Machine-learning estimates, not calculations

We ran ML-hybrid DFT (HSE06) on a lutetium substitutional on hafnium complexed with interstitial oxygen (Lu<sub>Hf</sub>–O<sub>i</sub>) in monoclinic hafnium oxide and found that its binding energy (positive if they attract) (Fermi level at the host's own trapped hole's level) is 0.55 eV.